Estimates from a network trained on simulations for real and hypothetical materials (not calculations):

Compound  Symmetry  Case  Theory  Remark  Result
TiPtAl  P63/mmc, No. 194  -  ML-r2SCAN  -  vl 5.02 km/s
Tl2NaBr3  R-3  -  ML-r2SCAN+rVV10 shifted to the HSE06 gap  -  photon energy hν at the 1 per micron onset of direct absorption 3.85 eV
Zr5Fe6SnRu12W33  I-42m, No. 121  -  ML-r2SCAN  -  predicted band gap with SOC 0.00 eV
Fe17V2O4(PO4)11  P1, No. 1  -  ML-r2SCAN+U+rVV10 shifted to the HSE06 gap  -  long-wavelength Δn 0.043
Mn3PdO8  R-3m  -  ML-r2SCAN+U+rVV10  -  vibrational free energy at 200 K 75.1 meV per atom
Y6Fe5Cu6Pd4  C2/c  -  ML-r2SCAN  -  largest spin magnetic moment in an atom-centered sphere 2.80 μ_B
InOF(101)/BeO(11-20)  -  -  ML-r2SCAN+rVV10  -  interfacial dipole energy -0.36 eV
Au3SiP7  P21/m, No. 11  -  ML-r2SCAN  -  E_coh with spin-orbit coupling 3.68 eV per atom
Cs2NaPO4  P21/m, No. 11  -  ML-r2SCAN shifted to the HSE06 gap  -  real part of the complex refractive index at 589 nm 1.65
CaAlO(BiO3)  P1, No. 1  -  ML-r2SCAN  -  gravimetric heat capacity at constant volume (298 K) 0.393 J/(g K)
Zr2PdIr3Al2  P3m1  -  ML-r2SCAN  -  interconnect figure of merit ρλ 17.6 ×10⁻¹⁶ Ω m²
ZrMnRh4Al2  P4/mmm, No. 123  -  ML-r2SCAN  -  mean sound velocity vm 3.59 km/s
SrMg4Ni3As4F24  P42nm, No. 102  -  ML-r2SCAN+U  -  spin-wave bandwidth 7.5 meV
Mn3Zn4In5Co2Ni6  Fm-3m  -  ML-r2SCAN  -  Im ε_inter at ħω = 1.25 eV 18.6
Y4GeO8  Pnma, No. 62  calculated at 300 K  ML-r2SCAN  -  frequency below which phonons contribute 50% of κL 69.3 cm-1
ScSbO4  Imma  -  ML-r2SCAN + SOC  -  spin-splitting parameter α of the conduction band 0.0000 eV Å
LuAgTe2  P-421m, No. 113  calculated at 300 K  ML-r2SCAN+rVV10  -  median free path ℓ of the phonons that carry heat 33.9 nm
BaSrCuAs  F-43m  -  ML-r2SCAN+rVV10 and r2SCAN  -  maximum d33 over all directions 3.3 pC/N
Mg3O  Cmme, No. 67  -  ML-r2SCAN+rVV10  -  interconnect figure of merit ρλ 18.6 ×10⁻¹⁶ Ω m²
Ag2BeHfSe4  I-4, No. 82  Se antisite on the Hf site, in the growth environment that most promotes this defect  ML-r2SCAN with HSE06 band edges  further charges may be stable  formation energy in the +2 charge state with the Fermi level at the valence band maximum 0.97 eV
Cr2ScS2  P21/m, No. 11  -  ML-r2SCAN  -  spin-wave bandwidth 338 meV
HgGa2Se4  I-4, No. 82  -  ML-r2SCAN  -  index of refraction (n) 2.75
B12H12Dy2N2O16  P-1, No. 2  -  ML-r2SCAN+rVV10  -  energy separation between the two lowest conduction bands 0.22 eV
K3Mg2PaS6  C2/m  at 300 K  ML-r2SCAN+rVV10  -  frequency below which phonons contribute 90% of κL 153 cm-1